Machine-learning estimates, not calculations

Calculations on rhombohedral ZnSnF6(01-12) on trigonal GaPO4(0001) with surrogate r²SCAN+rVV10 yield a work of separation of 0.8 J/m².